Estimated by a model fitted to DFT

## monoclinic ZrO2 (space group P21/c), Li on Zr's site next to Y on Zr's site
ML-estimated hybrid DFT (HSE06) results
E_bind (EF = Ev + Eg/2, energy released on pairing): -0.39 eV

## wurtzite GaN (space group P63mc), interstitial F next to interstitial Li
surrogate hybrid DFT (HSE06) results
E_bind (p-type limit, EF = Ev, energy released on pairing): 0.01 eV

## hexagonal La2O3 (space group P-3m1), Cu on La's site next to Si on La's site
surrogate hybrid DFT (HSE06) results
remark: shallow levels aren't counted
(+2/+1) charge transition level above the VBM: 0.47 eV

## AlN, Ti–In complex (TiAl–InAl)
surrogate hybrid DFT (HSE06) results
E_bind (In_Al[0] + Ti_Al[0] → (In_Al–Ti_Al)[0], energy released on pairing): 0.03 eV

## ferroelectric orthorhombic HfO2, W–P complex (WHf–PO)
estimated hybrid DFT (HSE06) results
E_bind (P_O[+3] + W_Hf[+2] → (P_O–W_Hf)[+5], energy released on pairing): -0.11 eV

## antiferrodistortive SrTiO3, Re–Ge complex (ReTi–GeTi)
ML-hybrid DFT (HSE06) results
E_bind (n-type limit, EF = Ec, energy released on pairing): -0.1 eV

## zinc-blende GaAs (space group F-43m), Cl on As's site next to interstitial Fe
surrogate hybrid DFT (HSE06) results
remark: shallow levels aren't counted
(+2/+1) charge transition level above the VBM: 0.85 eV

## cubic Sc2O3 (space group #206), vacancy–Be complex (VSc–BeSc)
ML-hybrid DFT (HSE06) results
E_bind (Be_Sc[-1] + Va_Sc[-1] → (Be_Sc–Va_Sc)[-2], energy released on pairing): 0.95 eV

## beta-Ga2O3 (space group #12), Be–B complex (BeGa–BGa)
surrogate hybrid DFT (HSE06) results
remark: shallow levels aren't counted
(0/-1) charge transition level below the CBM: 2.81 eV

## 4H-SiC, vacancy–P complex (VC–PSi)
ML-hybrid DFT (HSE06) results
E_bind (P_Si[+1] + Va_C[0] → (P_Si–Va_C)[+1], energy released on pairing): 1.15 eV

## tetragonal rutile SnO2, In–Ca complex (InSn–CaSn)
ML-predicted hybrid DFT (HSE06) results
remark: shallow levels aren't counted
(0/-1) charge transition level below the CBM: 1.87 eV

## rutile GeO2 (space group P42/mnm), Sn on Ge's site next to interstitial Cr
ML-predicted hybrid DFT (HSE06) results
remark: shallow levels aren't counted
(+3/+2) charge transition level above the VBM: 1.3 eV

## bixbyite Y2O3 (space group #206), diffusion of Y-site Hf via Y vacancies, -2 charge state
ML-predicted hybrid DFT (HSE06) results
migration barrier: 2.88 eV

## zircon-type HfSiO4 (space group #141), interstitial vanadium diffusion, +3 charge state
ML-DFT (r2SCAN) results
migration barrier: 0.74 eV

## 2H-MoS2, Cl–P complex (Cl_i–P_S)
surrogate hybrid DFT (HSE06) results
E_bind (P_S[-1] + Cl_i[+1] → (P_S–Cl_i)[0], energy released on pairing): 1.1 eV

## alpha-Al2O3 (space group R-3c), Be on Al's site next to interstitial H
estimated hybrid DFT (HSE06) results
E_bind (Be_Al[-1] + H_i[-1] → (Be_Al–H_i)[-2], energy released on pairing): -0.3 eV

## α-BeO, Sc–Re complex (ScBe–ReBe)
ML-estimated hybrid DFT (HSE06) results
E_bind (Re_Be[+1] + Sc_Be[+1] → (Re_Be–Sc_Be)[+2], energy released on pairing): -0.41 eV

## c-In2O3, Cr–Si complex (Cr_i–Si_In)
surrogate hybrid DFT (HSE06) results
E_bind (n-type limit, EF = Ec, energy released on pairing): 0.84 eV

## rutile TiO2 (space group #136), H–Hf complex (H_i–Hf_Ti)
estimated hybrid DFT (HSE06) results
remark: shallow levels aren't counted
(+1/0) charge transition level below the CBM: 0.21 eV

## diamond (C), O–Cu complex (O_i–Cu_i)
ML-estimated hybrid DFT (HSE06) results
E_bind (Cu_i[+1] + O_i[0] → (Cu_i–O_i)[+1], energy released on pairing): 1.04 eV

## diamond cubic Si (space group Fd-3m), Mo on Si's site next to interstitial H
ML-predicted hybrid DFT (HSE06) results
E_bind (Mo_Si[0] + H_i[+1] → (Mo_Si–H_i)[+1], energy released on pairing): 1.52 eV

## ZnSe, interstitial Mn (Mn_i) diffusion, +1 charge state
ML-DFT (r2SCAN) results
migration barrier: 0.45 eV

## h-BN (space group P63/mmc), Cl on N's site next to N on B's site
ML-predicted hybrid DFT (HSE06) results
E_bind (Cl_N[+1] + N_B[0] → (Cl_N–N_B)[+1], energy released on pairing): 3.8 eV

## monoclinic ordered Hf0.5Zr0.5O2 (space group #7), O–Sb complex (O_i–Sb_Zr), long-range-ordered alloy
estimated hybrid DFT (HSE06) results
E_bind (Sb_Zr[+1] + O_i[-2] → (Sb_Zr–O_i)[-1], energy released on pairing): 0.51 eV